Within ML-r2SCAN+rVV10, K3AcY2Se6 in C2/m, No. 12 (at 300 K) is found to have a frequency below which heat is carried (50%) of 46.3 cm-1.
Within ML-r2SCAN+U, Cr2Co4Ru2Se8O3 in P-1, No. 2 is found to have a minimum lattice thermal conductivity of 0.807 W/(m K).